Surrogate-model predictions for real and hypothetical materials

formula	symmetry	case	method	result
Sc3InO	P6_3/mmc, No. 194	-	ML-r²SCAN+rVV10	shear modulus 62 GPa
Ta4N	I4/mmm, No. 139	(0 0 1) surface plane	ML-r²SCAN+rVV10	work function 3.2 eV